Machine-learning estimates, not calculations

Calculations on aluminum diffusing interstitially in zinc blende boron nitride (q=-1) with ML-predicted DFT (r2SCAN) yield a migration barrier of 2.55 eV. Calculations on boron diffusing interstitially in MgO (magnesium oxide) (q=+1) with ML-hybrid DFT (HSE06) yield a migration barrier of 2.01 eV. Calculations on niobium diffusing interstitially in GaN (gallium nitride) (q=+2) with ML-predicted hybrid DFT (HSE06) yield a migration barrier of 1.63 eV. Calculations on the strontium–vacancy complex (SrGe–VO) in rutile germania (P4_2/mnm) with surrogate hybrid DFT (HSE06) yield a binding energy (neutral pair from neutral constituents, energy released on pairing) of 5.73 eV. Calculations on Be on Ga's site next to interstitial F in zinc-blende GaAs (F-43m) with ML-hybrid DFT (HSE06) yield a binding energy (Fermi level at the valence band maximum, energy released on pairing) of 0.7 eV. With estimated hybrid DFT (HSE06), we obtain for the aluminum–beryllium complex (Al_{Ga}–Be_{i}) in GaSb (gallium antimonide) a binding energy (Fermi level in the middle of the gap, energy released on pairing) of 0.09 eV. With surrogate hybrid DFT (HSE06), we obtain for the fluorine–zirconium complex (FO–ZrSi) in sinoite (disilicon dinitride oxide) a binding energy (neutral pair from neutral constituents, energy released on pairing) of 0.94 eV. With surrogate hybrid DFT (HSE06), we obtain for the bismuth–copper complex (Bi_{Si}–Cu_{i}) in Si (silicon) a binding energy ((Bi_{Si}–Cu_{i})^{•} from Bi_{Si}^{•} + Cu_{i}^{×}, energy released on pairing) of 0.02 eV. Calculations on the gallium–manganese complex (Ga_{Al}–Mn_{i}) in AlN (aluminum nitride) with ML-hybrid DFT (HSE06) yield a binding energy ((Ga_{Al}–Mn_{i})^{••} from Ga_{Al}^{×} + Mn_{i}^{••}, energy released on pairing) of 0.09 eV. With ML-hybrid DFT (HSE06), we obtain for the phosphorus–manganese complex (P_{O}–Mn_{i}) in rhombohedral perovskite LAO a binding energy (neutral pair from neutral constituents, energy released on pairing) of 2.22 eV. With ML-hybrid DFT (HSE06), we obtain for the magnesium–silicon complex (MgSi–SiO) in α-quartz silica (remark: shallow levels aren't counted) a transition level ε(-3/-4) measured from the VBM of 6.95 eV. Calculations on Mg on Mo's site next to N on S's site in 2H-MoS2 (P63/mmc) with surrogate hybrid DFT (HSE06) yield a binding energy (Fermi level at the conduction band minimum, energy released on pairing) of -0.9 eV. With ML-hybrid DFT (HSE06), we obtain for the arsenic–copper complex (As_{C}–Cu_{i}) in diamond (carbon) a binding energy (Fermi level at the valence band maximum, energy released on pairing) of -1.3 eV. With ML-predicted DFT (r2SCAN), we obtain for migration of the Re_{Ti}–V_{Ti} pair in C54 titanium disilicide a migration barrier of 4.53 eV. Calculations on the germanium–chromium complex (Ge_{Si}–Cr_{i}) in beta-silicon nitride (P6_3/m) with ML-hybrid DFT (HSE06) yield a binding energy ((Ge_{Si}–Cr_{i})^{•} from Ge_{Si}^{×} + Cr_{i}^{•}, energy released on pairing) of 0.25 eV. With surrogate hybrid DFT (HSE06), we obtain for I on Te's site next to P on Cd's site in zinc-blende CdTe (F-43m) a binding energy ((I_{Te}–P_{Cd})^{×} from I_{Te}^{•} + P_{Cd}′, energy released on pairing) of 0.8 eV. Calculations on Be on Al's site next to Cu on Al's site in α-Al2O3 (R-3c) with ML-predicted hybrid DFT (HSE06) (remark: shallow levels aren't counted) yield a transition level ε(0/-1) measured from the VBM of 1.36 eV. Calculations on the iodine–titanium complex (ISi–TiSi) in 4H-silicon carbide (P6_3mc) with surrogate hybrid DFT (HSE06) (remark: shallow levels aren't counted) yield a transition level ε(0/-1) measured from the VBM of 2.56 eV. Calculations on interstitial C next to interstitial H in β-Ga2O3 (C2/m) with ML-hybrid DFT (HSE06) (remark: shallow levels aren't counted) yield a transition level ε(+2/+1) measured from the VBM of 2.47 eV. With ML-predicted hybrid DFT (HSE06), we obtain for the fluorine–strontium complex (FAs–SrB) in zinc blende boron arsenide a binding energy (Fermi level at the valence band maximum, energy released on pairing) of 2.21 eV. With ML-estimated hybrid DFT (HSE06), we obtain for the lanthanum–carbon complex (La_{In}–C_{i}) in bixbyite indium(III) oxide a binding energy (neutral pair from neutral constituents, energy released on pairing) of 0.34 eV. With estimated hybrid DFT (HSE06), we obtain for As migration by the vacancy mechanism in SrTiO3 (I4/mcm) (tetragonal, on O's site, paired with a vacancy of O, charge +1) a migration barrier of 1.33 eV. With estimated hybrid DFT (HSE06), we obtain for the magnesium–tungsten complex (MgZr–WZr) in monoclinic zirconium dioxide a binding energy ((Mg_{Zr}–W_{Zr})^{×} from Mg_{Zr}′′ + W_{Zr}^{••}, energy released on pairing) of 1.09 eV. Calculations on silicon diffusing interstitially in cuprite copper(I) oxide (q=0) with surrogate DFT (r2SCAN) yield a migration barrier of 0.66 eV. Calculations on the germanium–magnesium complex (GeW–MgW) in 2H-tungsten diselenide with surrogate hybrid DFT (HSE06) (remark: shallow levels aren't counted) yield a transition level ε(-2/-3) measured from the VBM of 1.28 eV. Calculations on manganese diffusing interstitially in Ge (germanium) (q=+2) with ML-estimated hybrid DFT (HSE06) yield a migration barrier of 0.53 eV. With ML-estimated hybrid DFT (HSE06), we obtain for iron diffusing interstitially in polar orthorhombic hafnia (q=+2) a migration barrier of 2.68 eV. With estimated hybrid DFT (HSE06), we obtain for the fluorine–yttrium complex (FO–YSc) in bixbyite scandia a binding energy ((F_{O}–Y_{Sc})^{×} from F_{O}^{×} + Y_{Sc}^{×}, energy released on pairing) of 0.2 eV. Calculations on yttrium at the titanium position next to the vanadium interstitial in anatase (titanium dioxide) with ML-predicted hybrid DFT (HSE06) yield a binding energy ((Y_{Ti}–vanadium_{i})^{•} from Y_{Ti}′ + vanadium_{i}^{••}, energy released on pairing) of 0.29 eV. Calculations on the sodium–cobalt complex (Na_{Ca}–Co_{i}) in CaF2 (calcium fluoride) (Fm-3m) with ML-predicted hybrid DFT (HSE06) yield a binding energy ((Na_{Ca}–Co_{i})′ from Na_{Ca}′ + Co_{i}^{×}, energy released on pairing) of 0.24 eV. Calculations on Ca on Sn's site next to interstitial Cu in rutile SnO2 (P42/mnm) with ML-estimated hybrid DFT (HSE06) (remark: shallow levels aren't counted) yield a transition level ε(+1/0) measured from the VBM of 1.09 eV. With estimated hybrid DFT (HSE06), we obtain for K on La's site next to W on La's site in hexagonal La2O3 (P-3m1) a binding energy ((K_{La}–W_{La})^{×} from K_{La}′′ + W_{La}^{••}, energy released on pairing) of 0.85 eV.